Ca5In25Ir3Au2 (P4/mmm, No. 123), neutral V_{In} defect, indium-rich environment; ML-r²SCAN; energy of formation 0.6 eV
CuSbSiS4 (I-4), neutral Cu vacancy, Cu-rich; ML-r²SCAN; energy of formation 1.0 eV
C15H19N (P-1, No. 2), neutral V_{N} defect, nitrogen-rich environment; ML-r²SCAN; energy of formation 2.2 eV
HfTh5GeTe2S4 (Immm, No. 71), neutral V_{S} defect, sulfur-rich environment; ML-r2SCAN+rVV10; energy of formation 4.9 eV
niobium(III) oxide (Pccn, No. 56), neutral V_{Nb} defect, niobium-rich environment; ML-r²SCAN; energy of formation 2.5 eV
Rb2ZnO2 (Ibam, No. 72), neutral V_{O} defect, oxygen-rich environment; ML-r²SCAN; energy of formation 4.3 eV
Ba2AlGa2 (C2/m), neutral Ga vacancy, Ga-rich; ML-r²SCAN; energy of formation 1.3 eV
Hf5CN4 (R-3m, No. 166), neutral V_{C} defect, carbon-rich environment; ML-r²SCAN; energy of formation 2.1 eV
K3NaFe2O8 (P-3m1), neutral O vacancy, O-rich; ML-r²SCAN; energy of formation 0.8 eV
Cr3Te2Se (P-3m1, No. 164), neutral V_{Te} defect, tellurium-rich environment; ML-r2SCAN+rVV10; energy of formation 2.2 eV
Te4CoAu3 (Pmmm, No. 47), neutral V_{Co} defect, cobalt-rich environment; ML-r²SCAN; energy of formation 0.3 eV
Fe2Ge2Se2SO2 (P21/c, No. 14), neutral V_{O} defect, oxygen-rich environment; ML-r²SCAN; energy of formation 3.8 eV
Rb2Ni2PtS4 (Fmmm, No. 69), neutral V_{Ni} defect, nickel-rich environment; ML-r²SCAN; energy of formation 1.7 eV
Zr3V3B (Fd-3m, No. 227), neutral v_{Zr} defect, zirconium-rich environment; ML-r²SCAN; energy of formation 3.4 eV
Ca6InN5 (P63/mcm, No. 193), neutral V_{In} defect, indium-rich environment; ML-r²SCAN; energy of formation 3.4 eV
Ca3Pt4Cd8 (Fm-3m, No. 225), neutral V_{Ca} defect, calcium-rich environment; ML-r²SCAN; energy of formation 2.3 eV
Fe2AuI3 (P21/m, No. 11), neutral V_{I} defect, iodine-rich environment; ML-r2SCAN+rVV10; energy of formation 2.1 eV
W2GaPt3 (Pmm2, No. 25), neutral V_{Ga} defect, gallium-rich environment; ML-r²SCAN; energy of formation 1.8 eV
Ga6Sb5Se6 (P2), neutral Ga vacancy, Ga-rich; ML-r2SCAN+rVV10; energy of formation 1.7 eV
Cs3SnS3 (C2/c), neutral S vacancy, S-rich; ML-r2SCAN+rVV10; energy of formation 2.2 eV
CN (F-43m, No. 216), neutral V_{N} defect, nitrogen-rich environment; ML-r²SCAN; energy of formation 4.1 eV
K2Ag2GeSe4 (Fddd, No. 70), neutral V_{Se} defect, selenium-rich environment; ML-r2SCAN+rVV10; energy of formation 1.6 eV
Sr7LaGa4Pd13 (P63/mmc, No. 194), neutral V_{Sr} defect, strontium-rich environment; ML-r²SCAN; energy of formation 2.0 eV
strontium molybdate (I41/a, No. 88), neutral V_{O} defect, oxygen-rich environment; ML-r2SCANh; energy of formation 5.4 eV
ZrCu4P2 (P42/mnm), neutral Cu vacancy, Cu-rich; ML-r²SCAN; energy of formation 0.2 eV
Ca2Rh5Fe4 (Fmmm), neutral Rh vacancy, Rh-rich; ML-r²SCAN; energy of formation 1.4 eV
EuTaSn (P63mc, No. 186), neutral V_{Sn} defect, tin-rich environment; ML-r²SCAN; energy of formation 3.6 eV
YCo4P12 (Im-3), neutral P vacancy, P-rich; ML-r²SCAN; energy of formation 1.7 eV
Ca6WO8 (Fm-3m, No. 225), neutral V_{O} defect, oxygen-rich environment; ML-r²SCAN; energy of formation 6.4 eV
Mg26O25 (Pmmm, No. 47), neutral V_{O} defect, oxygen-rich environment; ML-r²SCAN; energy of formation 6.3 eV
ScMo2O6 (P42/mnm), neutral O vacancy, O-rich; ML-r²SCAN; energy of formation 4.9 eV
Ba2ZrSnO6 (Fm-3m, No. 225), neutral V_{Sn} defect, tin-rich environment; ML-r²SCAN; energy of formation 11.2 eV